# Learned estimates of DFT results for real and hypothetical materials

When hexagonal tungsten molybdenum nitride (WMo₃N₆) in P6̄2c, hexagonal is calculated with ML-r2SCAN meta-GGA, the bulk modulus is 284 GPa.
We ran ML-r2SCAN meta-GGA on AlIr2O6 in Cmmm and found that its bulk modulus is 264 GPa.
We ran ML-r2SCAN meta-GGA on Mg8Be8Sn8Ge8AsN31 in P1 and found that its bulk modulus is 159 GPa.
We ran ML-r2SCAN meta-GGA on hexagonal calcium digermanide (CaGe₂) in P6₃mc, hexagonal and found that its bulk modulus is 55 GPa.
When Rh5Ni4Al in P4/mmm is calculated with ML-r2SCAN meta-GGA, the bulk modulus is 226 GPa.
We ran ML-r2SCAN+rVV10 on SrU2S6 in P-31m and found that its bulk modulus is 40 GPa.
We ran ML-r2SCAN meta-GGA on orthorhombic strontium beryllium tantalum oxide (Sr₂BeTaO₆) in Fddd, orthorhombic and found that its bulk modulus is 138 GPa.
When orthorhombic C₃Mg₉N₂ in Pnnm, orthorhombic is calculated with ML-r2SCAN meta-GGA, the bulk modulus is 98 GPa.